Machine-learning estimates, not calculations

When Li on Hf's site next to Sr on Hf's site in HfO2 (space group Pca21) is calculated with ML-hybrid DFT (HSE06), the binding energy of the complex for Fermi level at the host's own trapped hole's level (positive if bound) is 0.66 eV.
We ran ML-hybrid DFT (HSE06) on the S-Co pair (S<sub>O</sub>–Co<sub>i</sub>) in beta-Ga<sub>2</sub>O<sub>3</sub> (remark: shallow levels aren't counted) and found that its transition level ε(2+/+) measured down from the CBM is 1.64 eV.
When the Ga-K pair (GaZr–KZr) in baddeleyite (ZrO<sub>2</sub>) is calculated with surrogate hybrid DFT (HSE06) (remark: shallow levels aren't counted), the transition level ε(-/2-) measured from the VBM is 1.29 eV.
We ran surrogate hybrid DFT (HSE06) on the Be-vacancy pair (BeIn–VIn) in cubic In<sub>2</sub>O<sub>3</sub> (remark: shallow levels aren't counted) and found that its transition level ε(2+/+) measured from the VBM is 0.58 eV.
We ran ML-hybrid DFT (HSE06) on Si hopping between interstitial positions in zinc-blende ZnS (space group F-43m) (neutral charge state) and found that its migration barrier is 0.82 eV.
When the B-Fe pair (B<sub>Ga</sub>–Fe<sub>i</sub>) in GaAs is calculated with surrogate hybrid DFT (HSE06) (remark: shallow levels aren't counted), the transition level ε(+/0) measured from the VBM is 0.79 eV.
When In migration by the vacancy mechanism in Ir (space group Fm-3m) (fcc, on Ir's site, paired with a vacancy of Ir) is calculated with ML-estimated DFT (r2SCAN), the migration barrier is 2.65 eV.
When the vacancy-Co pair (V<sub>Si</sub>–Co<sub>i</sub>) in Si is calculated with ML-predicted hybrid DFT (HSE06), the binding energy of the complex for neutral defects (positive if bound) is 2.11 eV.
We ran ML-hybrid DFT (HSE06) on the P-S pair (PN–SN) in β-Si<sub>3</sub>N<sub>4</sub> (remark: shallow levels aren't counted) and found that its transition level ε(2+/+) measured from the VBM is 0.44 eV.
When the La-La pair (LaCe–LaCe) in ceria (CeO<sub>2</sub>) is calculated with ML-hybrid DFT (HSE06), the binding energy of the complex for La<sub>Ce</sub><sup>0</sup> + La<sub>Ce</sub><sup>+</sup> -> (La<sub>Ce</sub>-La<sub>Ce</sub>)<sup>+</sup> (positive if bound) is 0.87 eV.
We ran ML-predicted hybrid DFT (HSE06) on Ge on Si's site next to a vacancy of C in 3C-SiC (space group F-43m) and found that its binding energy of the complex for Fermi level in the middle of the gap (positive if bound) is 0.43 eV.
When Y hopping between interstitial positions in bulk 2H-WS<sub>2</sub> (space group P6<sub>3</sub>/mmc) (3+ charge state) is calculated with ML-estimated DFT (r2SCAN), the migration barrier is 1.48 eV.